# Approximate values from a learned model

ML-r²SCAN on a learned potential's paths gives Pt(i) migration in Pt3Al (Pm-3m, No. 221) (path: the easiest) a barrier height for migration of 0.62 eV. ML-r²SCAN on a learned potential's paths predicts that Ga(i) migration in BaCr6GaCoGe5 (I4mm, No. 107) (path: the easiest) has a barrier height for migration of 0.53 eV.